Estimates from a network trained on simulations for materials that may not exist (not first-principles results):

When tetragonal ThPt$_2$Zn$_4$ (I4/mmm, #139) is calculated with ML-r²SCAN, the shear modulus is 45.6 GPa.